{"formula": "trigonal CaMn8Te16", "sg": "P-3m1", "xc": "ML-r2SCAN+rVV10", "F_vib(100 K) [meV/atom]": 13.7}
{"formula": "LiAlAs4", "sg": "F222", "xc": "ML-r2SCAN+rVV10", "F_vib(100 K) [meV/atom]": 32.4}
{"formula": "orthorhombic GaBi7Te12", "sg": "Amm2", "xc": "ML-r2SCAN+rVV10", "F_vib(100 K) [meV/atom]": 3.4}
{"formula": "tetragonal Sr8YV3O16", "sg": "I4/m", "xc": "ML-r²SCAN", "F_vib(100 K) [meV/atom]": 51.8}
{"formula": "orthorhombic Ge2PPdPtAu", "sg": "Pmmn", "xc": "ML-r²SCAN", "F_vib(100 K) [meV/atom]": 22.8}
{"formula": "Fe2CuSn", "sg": "Fm-3m", "xc": "ML-r²SCAN", "F_vib(100 K) [meV/atom]": 25.6}
{"formula": "monoclinic Ag5NpO6", "sg": "C2/m", "xc": "ML-r²SCAN", "F_vib(100 K) [meV/atom]": 37.0}
{"formula": "orthorhombic BaMgSi", "sg": "Pnma", "xc": "ML-r²SCAN", "F_vib(100 K) [meV/atom]": 23.9}
{"formula": "Y4Mg2Zn6Po3Te11", "sg": "P1", "xc": "ML-r²SCAN", "F_vib(100 K) [meV/atom]": 13.1}
{"formula": "Be4Nb2O9", "sg": "P-3c1", "xc": "ML-r2SCAN+U", "F_vib(100 K) [meV/atom]": 90.0}
{"formula": "triclinic KCuZr2F11", "sg": "P-1", "xc": "ML-r²SCAN", "F_vib(100 K) [meV/atom]": 45.2}
{"formula": "orthorhombic Sr16NdY7Si8Sb8", "sg": "Cmc2_1", "xc": "ML-r2SCAN+rVV10", "F_vib(100 K) [meV/atom]": 17.6}
{"formula": "LaZnSbO", "sg": "P4/nmm", "xc": "ML-r²SCAN", "F_vib(100 K) [meV/atom]": 26.4}
{"formula": "monoclinic Ag2CdGeSe2S2", "sg": "C2", "xc": "ML-r²SCAN", "F_vib(100 K) [meV/atom]": 19.2}
{"formula": "Cu2FeGaSe4", "sg": "I-4", "xc": "ML-r²SCAN", "F_vib(100 K) [meV/atom]": 23.2}
{"formula": "orthorhombic Ca15PoS14", "sg": "Immm", "xc": "ML-r²SCAN", "F_vib(100 K) [meV/atom]": 33.0}